Estimated by a model fitted to DFT

| compound | functional | remark | work of separation [J m-2] |
|---|---|---|---|
| I4/mmm VNi3(112) on a R-3m RbSmO2(10-14) substrate | estimated r²SCAN+rVV10 | this method failed a lab check: work of separation | 1.29 |
| Pnma PtSi(100) on a P6/mmm MgB2(10-10) substrate | estimated r²SCAN+rVV10 | - | 3.4 |
| Im-3m K(110) on a Pm-3m YMg(110) substrate | estimated r²SCAN+rVV10 | - | 0.65 |
| P-6m2 NbN(10-12) on a F-43m ZnTe(110) substrate | estimated r²SCAN+rVV10 | this method failed a lab check: work of separation | 2 |
| R-3m PdCoO2(01-15) on a P4/nmm BaHCl(001) substrate | estimated r²SCAN+rVV10 | this method failed a lab check: work of separation | 0.7 |
| P-3m1 PtTe2(0001) on a P6_422 TaSi2(10-11) substrate | estimated r²SCAN+rVV10 | - | 1.22 |
| P4_2/mnm CrO2(100) on a P4_2/m PdS(001) substrate | estimated r²SCAN+rVV10 | this method failed a lab check: work of separation | 0.91 |
| Pnma NaMgF3(001) on P21/m HfSe3(001) | estimated r²SCAN+rVV10 | - | 0.26 |
| F-43m CdTe(100) on a F-43m GaP(110) substrate | estimated r²SCAN+rVV10 | - | 0.4 |
| Pm-3m TbZn(110) on an Imm2 SrSi6N8(100) substrate | estimated r²SCAN+rVV10 | this method failed a lab check: work of separation | 2.55 |
| Pm-3m Sr3SnO(100) on Fd-3m HfMo2(110) | estimated r²SCAN+rVV10 | - | 2.16 |
| P-6m2 LiPd(0001) on a Fd-3m Bi2Ru2O7(111) substrate | estimated r²SCAN+rVV10 | - | 3.74 |